Estimates from a network trained on simulations for known or invented materials (not simulated directly):

## Cu$_{2}$InGaS$_{4}$ [I$\bar{4}$], Si$_{\mathrm{Ga}}$ center
ML-HSE06 hybrid DFT results
remark: further charges may be stable
(0/+) level relative to the valence band maximum: 1.7 eV

## distrontium silicate (Sr$_{2}$SiO$_{4}$) [P2$_{1}$/c], La$_{\mathrm{Sr}}$ center
ML-r²SCAN with HSE06 band edges results
remark: further charges may be stable
(0/+) level relative to the valence band maximum: 5.6 eV

## LuTaO4 [Pnna], interstitial O
ML-r²SCAN with HSE06 band edges results
remark: further charges may be stable
(0/+) level relative to the valence band maximum: 1.1 eV

## HgCd$_{2}$Te$_{2}$Se [Cmc2$_{1}$], In$_{\mathrm{Cd}}$ center
ML-r²SCAN+rVV10 with HSE06 band edges results
remark: further charges may be stable
(0/+) level relative to the valence band maximum: 1.0 eV

## Sr$_{2}$La$_{2}$O$_{5}$ [R$\bar{3}$m], O$_{\mathrm{La}}$ center
ML-r²SCAN+rVV10 with HSE06 band edges results
remark: further charges may be stable
(0/+) level relative to the valence band maximum: 1.1 eV

## GeO2 [P3221], interstitial O
ML-r²SCAN with HSE06 band edges results
remark: further charges may be stable
(0/+) level relative to the valence band maximum: 1.7 eV

## Zn3Se2S [Cc], Tb on Zn's site
ML-HSE06 hybrid DFT results
remark: further charges may be stable; 4f levels left out
(0/+) level relative to the valence band maximum: 2.7 eV

## Ca$_{2}$NbIn$_{2}$Ga$_{2}$N$_{7}$ [P$\bar{1}$], V$_{\mathrm{Ca}}$ center
ML-HSE06 hybrid DFT results
remark: further charges may be stable
(0/+) level relative to the valence band maximum: 0.6 eV

## LiVMoO$_{6}$ [P$\bar{1}$], Re$_{\mathrm{Mo}}$ center
ML-DD-RSH-CAM results
remark: further charges may be stable
(0/+) level relative to the valence band maximum: 3.1 eV

## Ag$_{2}$InGaTe$_{4}$ [I$\bar{4}$], Si$_{\mathrm{Ga}}$ center
ML-HSE06 hybrid DFT results
remark: further charges may be stable
(0/+) level relative to the valence band maximum: 1.1 eV

## MgHg$_{2}$Se$_{3}$ [Cc], V$_{\mathrm{Se}}$ center
ML-DD-RSH-CAM results
remark: further charges may be stable
(0/+) level relative to the valence band maximum: 1.2 eV

## Zr3Sn2S8 [C2/m], Zr on Sn's site
ML-HSE06 hybrid DFT results
remark: further charges may be stable
(0/+) level relative to the valence band maximum: 1.2 eV